Machine-learning estimates, not calculations

- ordered Hf₀.₅Zr₀.₅O₂ [Pc], migration of the Ag interstitial, ordered ferroelectric, net charge 0: ML-estimated r²SCAN migration barrier 1.22 eV
- indium oxide [Ia-3], diffusion of the Re_In-v_In complex, bixbyite, net charge -4: ML-estimated r²SCAN migration barrier 2.57 eV
- HfO2 [P21/c], Cd migration by the vacancy mechanism, monoclinic, on Hf's site, paired with a vacancy of Hf, charge -6: estimated r²SCAN migration barrier 2.32 eV
- SiC [F-43m], Mg migration by the vacancy mechanism, 3C, on Si's site, paired with a vacancy of Si, charge +2: estimated HSE migration barrier 5.64 eV
- IGZO [P2/m], migration of the I interstitial, ordered crystalline, singly positive: ML-r²SCAN migration barrier 0.67 eV
- scandium oxide [Ia-3], migration of the Sb interstitial, bixbyite, net charge +5: ML-predicted HSE migration barrier 2.44 eV
- carbon [Fd-3m], migration of the Y interstitial, diamond-cubic, triply positive: estimated r²SCAN migration barrier 2.7 eV
- ZrO2 [P42/nmc], Si migration by the interstitial mechanism, tetragonal, charge -2: ML-estimated r²SCAN migration barrier 1.33 eV